These notes report only estimates from a machine-learned model of what the named methods would give, not calculations or measurements. Some random noise has been added.

Entry for substitutional Bi on the Si site at the plane of contact between amorphous Ga2O3 and Si3Ge(001) (remark: an idealized interface; a learned potential made the glass): ML-r2SCAN best-site segregation energy = -1.1 eV.
Turning to TiN(001) on fluorite-type NiSi2(110) with 11.0 atoms of S per square nanometre between them (remark: not checked against measurements), the ML-r2SCAN interfacial work of separation amounts to 1.0 J/m².
The interfacial work of separation (both surfaces relaxed, impurity retained by the one that binds it more strongly) that ML-r2SCAN+rVV10 assigns to an interface holding 12.9 C atoms per square nanometre between TiN(001) and MnP-type PtSi(011) (remark: this method has passed no lab check, and failed one on pairs that react) is about 0.38 J/m².
Evaluating the defect-pair binding energy (all species neutral, positive for attraction) for Ge on the Ti sublattice and interstitial Mo on neighbouring sites in anatase TiO2 with ML-HSE06 gives 0.6 eV.
We consider the nearest-neighbour pair of Mg substituting for Si and a single Cr interstitial in SiGe, for which the ML-HSE06 pair binding energy (energy of the isolated neutral defects minus that of the neutral pair) is about 1.95 eV.
Modelling one Sc atom in an interstitial position at the interface that Si(111) forms with Y (remark: an idealized interface) with ML-r2SCAN, one finds that the segregation energy (energy change on moving the dopant from inside the semiconductor to its most stable interface site) is -0.6 eV.
If ML-HSE06 is used for a single Li interstitial bound to a vacant site bordered by two In in substitutional positions in germanium, the resulting interstitial binding energy (relative to the existing neutral cluster and a distant neutral interstitial, positive if bound) is 0.6 eV.
If you need the binding energy (energy released when two neutral defects form a neutral pair) for Sb at a site normally held by Si next to Nb on the Si sublattice in Si (Fd-3m), ML-HSE06 gives 1.2 eV.
Next is one O atom in place of a host Si atom and Al substituting for Si on neighbouring sites in Si, where ML-HSE06 puts the neutral complex binding energy at 2.1 eV.
Evaluating the interfacial segregation energy (energy at the preferred interface site, taking the semiconductor interior as zero) for the Se-on-Si substitution at an interface site in the ScIr (relaxed from COD 1537629)/Si(110) stack (remark: an idealized interface) with ML-r2SCAN gives -2.81 eV.
Result for an interface holding 5.0 atoms/nm² of O between Ir(111) and YF3(111) (β-YF3 structure) (remark: this method failed a lab check: a work of adhesion's change between two substrates), ML-r2SCAN+rVV10 level, work of separation (relaxed, with the impurity staying on whichever surface gives the lower energy): 0.4 J/m2.
System: an extra vanadium atom on the monolayer and an adsorbed O atom side by side in monolayer MoTe2; functional: ML-HSE06; pair binding strength (energy by which the neutral pair lies below its separate neutral constituents): about 1.5 eV.
Within ML-r2SCAN, the solute segregation energy (energy with the dopant at its preferred interface site less that with it in the semiconductor) for a single Mg atom replacing Si at the interface of LaSi on SiGe(001) (remark: an idealized interface) comes to about -2.1 eV.
